compound & functional & remark & effective workfunction Φ$_{eff}$ [eV] \\
\hline
crystalline IrW–HfO$_{2}$ interface & ML-r²SCAN & a learned potential made the glass; this method failed a lab check & 4.4 \\